Estimates for ideal, clean interfaces

According to ML-r2SCAN+rVV10, TaNi₂ (112) on top of TaB (010) has a work per unit area to separate the interface into two free surfaces of 6.16 J/m2.

According to ML-r2SCAN+rVV10, HfN (100) on top of CaWO₄ (001) (remark: this method failed a lab check: work of separation) has a work per unit area to separate the interface into two free surfaces of 1.74 J/m2.

According to ML-r2SCAN+rVV10, MgCu₂ (111) on top of NiGe (011) has a work per unit area to separate the interface into two free surfaces of 2.57 J/m2.

At the ML-r2SCAN+rVV10 level, Cs₂S₃ (110) on top of SnO₂ (110) shows a work per unit area to separate the interface into two free surfaces of 0.64 J/m2.

According to ML-r2SCAN+rVV10, MgPd (110) on top of LaTaO₄ (100) (remark: this method failed a lab check: work of separation) has a work per unit area to separate the interface into two free surfaces of 1.04 J/m2.

According to ML-r2SCAN+rVV10, NiS (022̄1) on top of LaTe (100) has a work per unit area to separate the interface into two free surfaces of 1.85 J/m2.

According to ML-r2SCAN+rVV10, Al (100) on top of YbHg (110) has a work per unit area to separate the interface into two free surfaces of 1.99 J/m2.

At the ML-r2SCAN+rVV10 level, MgV₂O₆ (101̄) on top of SrO (100) shows a work per unit area to separate the interface into two free surfaces of 0.77 J/m2.

At the ML-r2SCAN+rVV10 level, Co₂FeAl (111) on top of K₂MgH₄ (001) (remark: this method failed a lab check: work of separation) shows a work per unit area to separate the interface into two free surfaces of 0.55 J/m2.

At the ML-r2SCAN+rVV10 level, SrSn₂As₂ (0001) on top of trigonal GeO₂ (101̄0) (remark: this method failed a lab check: work of separation) shows a work per unit area to separate the interface into two free surfaces of 1.36 J/m2.

At the ML-r2SCAN+rVV10 level, TaN (112̄0) (P6̄2m) on top of Hf₃Al₃C₅ (0001) shows a work per unit area to separate the interface into two free surfaces of 3.47 J/m2.

According to ML-r2SCAN+rVV10, Fe₂B (101) on top of NbO (100) has a work per unit area to separate the interface into two free surfaces of 4.23 J/m2.